Estimates for ideal, clean interfaces

We ran estimated r2SCAN+rVV10 on a chalcopyrite AgAlTe₂(110)/trigonal Te(101̄0) stack and found that its work of separation (WoS) is 0.41 J m⁻².
We ran estimated r2SCAN+rVV10 on a tetragonal TaRu(110)/hexagonal GaN(101̄0) stack (remark: this method failed a lab check: work of separation) and found that its work of separation (WoS) is 3.25 J m⁻².
We ran estimated r2SCAN+rVV10 on a cubic Yb(111)/monoclinic Sc₂Si₂O₇(110) stack (remark: this method failed a lab check: work of separation) and found that its work of separation (WoS) is 1.1 J m⁻².
We ran estimated r2SCAN+rVV10 on P63mc GaN(0001)A on R-3m AgScO2(0001) and found that its work of separation (WoS) is 1.92 J m⁻².
When Pnnm NiSb2(010) on P-3m1 SnSe2(0001) is calculated with estimated r2SCAN+rVV10 (remark: this method failed a lab check: work of separation), the work of separation (WoS) is 0.32 J m⁻².
We ran estimated r2SCAN+rVV10 on an orthorhombic MoP₂(021)/rhombohedral YOF(0001) stack (remark: this method failed a lab check: work of separation) and found that its work of separation (WoS) is 0.37 J m⁻².
When a cubic LaZn(110)/rhombohedral RbHoO₂(101̄4) stack is calculated with estimated r2SCAN+rVV10 (remark: this method failed a lab check: work of separation), the work of separation (WoS) is 1.23 J m⁻².
When P63/mmc Nb2AlC(0001) on R-3m AgScO2(0001) is calculated with estimated r2SCAN+rVV10 (remark: this method failed a lab check: work of separation), the work of separation (WoS) is 2.46 J m⁻².
When Fe(110) on Si-ended V3Si(111) (A15 structure) is calculated with estimated r2SCAN+rVV10 (remark: this method has passed no lab check, and failed one on pairs that react), the interfacial cleavage energy is 4.25 J m⁻².
We ran estimated r2SCAN+rVV10 on a tetragonal NbTe₄(110)/tetragonal WSi₂(001) stack and found that its work of separation (WoS) is 1.02 J m⁻².
When a trirutile-type MgTa₂O₆(100)/tetragonal ThOTe(001) stack is calculated with estimated r2SCAN+rVV10, the work of separation (WoS) is 0.26 J m⁻².
We ran estimated r2SCAN+rVV10 on an orthorhombic CoB(001)/hexagonal Zn(0001) stack and found that its work of separation (WoS) is 2.82 J m⁻².
We ran estimated r2SCAN+rVV10 on P4/mmm MnPd(001) on P-3m1 PtTe2(0001) and found that its work of separation (WoS) is 1.78 J m⁻².
We ran estimated r2SCAN+rVV10 on a film of Cu₃Au(111) on MoC(101̄0) (remark: this method has passed no lab check, and failed one on pairs that react) and found that its interfacial cleavage energy is 3.3 J m⁻².
When a pyrite-type PdSb₂(110)/orthorhombic Pd₂B(010) stack is calculated with estimated r2SCAN+rVV10, the work of separation (WoS) is 2.27 J m⁻².
When a cubic InP(100)/tetragonal InGaAs₂(001) [zincblende (100)] stack is calculated with estimated r2SCAN+rVV10, the work of separation (WoS) is 1.78 J m⁻².
When a cubic GaAs(111)B/trigonal SnSe₂(0001) stack is calculated with estimated r2SCAN+rVV10, the work of separation (WoS) is 0.44 J m⁻².
When a rhombohedral ZnSnF₆(011̄2)/trigonal GeO₂(101̄0) stack is calculated with estimated r2SCAN+rVV10, the work of separation (WoS) is 1.91 J m⁻².
When a rhombohedral LiPb(101̄1)/hexagonal Pd₂Ge(112̄1) stack is calculated with estimated r2SCAN+rVV10, the work of separation (WoS) is 1.71 J m⁻².
When P63/mmc Pt2Si3(0001) on Cmce CoGe2(111) is calculated with estimated r2SCAN+rVV10, the work of separation (WoS) is 2.04 J m⁻².
We ran estimated r2SCAN+rVV10 on a bct In(001)/cubic LaPt₂(100) stack and found that its work of separation (WoS) is 2.29 J m⁻².
When a cubic AgCl(110)/monoclinic ZrSe₃(001) stack is calculated with estimated r2SCAN+rVV10, the work of separation (WoS) is 0.59 J m⁻².
We ran estimated r2SCAN+rVV10 on a rhombohedral As(0001)/tetragonal RbAlF₄(100) stack (remark: this method failed a lab check: work of separation) and found that its work of separation (WoS) is 0.21 J m⁻².
When a cubic FeCo(110)/cubic Fe(111) stack is calculated with estimated r2SCAN+rVV10, the work of separation (WoS) is 4.38 J m⁻².